Surrogate-model predictions

ML-estimated r2SCAN+rVV10 gives a LaBi(100)/AuSn4(001) stack an interfacial work of separation of 0.95 J m-2.
ML-estimated r2SCAN+rVV10 predicts that P-3m1 CaCd2P2(0001) on P42/nmc ZrO2(101) has an interfacial work of separation of 0.69 J m-2.
ML-estimated r2SCAN+rVV10 predicts that Im-3m Mo(110) on P42/m PdS(101) (remark: this method failed a lab check: work of separation) has an interfacial work of separation of 3.35 J m-2.
ML-estimated r2SCAN+rVV10 gives I4/mmm Pt2Si(100) on Pm-3m SrZrO3(100) (remark: this method failed a lab check: work of separation) an interfacial work of separation of 1.23 J m-2.
ML-estimated r2SCAN+rVV10 predicts that I4/mcm Ta2B(001) on Fm-3m ScS(100) has an interfacial work of separation of 2.2 J m-2.
ML-estimated r2SCAN+rVV10 predicts that Pm-3m YMg(111) on P63/mmc Sc2O2S(0001) (remark: this method failed a lab check: work of separation) has an interfacial work of separation of 1.2 J m-2.
ML-estimated r2SCAN+rVV10 predicts that the Al-terminated γ-LiAlO2-structured LiAlO2(101)–Mg(0001) interface (remark: this method failed a lab check: a work of adhesion's change between two substrates) has an interfacial work of separation of 1.43 J m-2.
ML-estimated r2SCAN+rVV10 predicts that a Ni3S2(10-11)/cubic TaN(100) stack has an interfacial work of separation of 1.81 J m-2.
ML-estimated r2SCAN+rVV10 gives a HfH2(101)/LuS(100) stack an interfacial work of separation of 1.24 J m-2.
ML-estimated r2SCAN+rVV10 predicts that Nb(110) on Mo2C(101) (ζ-Fe2N structure) (remark: this method has passed no lab check, and failed one on pairs that react) has an interfacial work of separation of 4.65 J m-2.
ML-estimated r2SCAN+rVV10 predicts that Cmcm Fe3Al2Si4(021) on P42/mnm ZnF2(110) (remark: this method failed a lab check: work of separation) has an interfacial work of separation of 1.17 J m-2.
ML-estimated r2SCAN+rVV10 predicts that Cmcm Pd3Te2(110) on I4/mcm Zr2Ni(101) has an interfacial work of separation of 3.86 J m-2.